Predictions of a model fitted to DFT for known or invented materials (not simulated directly)

Crystal, Symmetry, Case, Method, Remark, Result
trigonal MgPdF6, P-31c, -, ML-DFT-r2SCAN, -, CBM effective mass 8.8 mₑ
orthorhombic FePt2S4, Imma, "neutral V_Pt, Pt-rich chemical potentials", ML-DFT-r2SCAN, -, formation energy 0.73 eV
"ZnSe0.6875Te0.3125/In0.8125Al0.1875As interface, pseudomorphic on GaAs(001)", -, -, ML-HSE06 + spin-orbit coupling, this method failed a lab check, conduction-band offset (In0.8125Al0.1875As minus ZnSe0.6875Te0.3125) -0.58 eV
orthorhombic RbGdZnF6, Imma, -, ML-PBE0, -, ion-clamped dielectric constant 2.02